Surrogate-model predictions for possibly hypothetical materials (not calculations).

ML-DFT-HSE06 predicts that Rb2SnI2Cl2 (I4/mmm) has an estimated electronic band gap of 2.06 eV. ML-DFT-HSE06 gives C4H6N2OS (P212121) an estimated electronic band gap of 4.82 eV. ML-DFT-HSE06 gives monoclinic NiP2O7 (P21) an estimated electronic band gap of 1.69 eV. ML-DFT-HSE06 predicts that orthorhombic Ca4Ra3O10 (Pbca) has an estimated electronic band gap of 4.63 eV.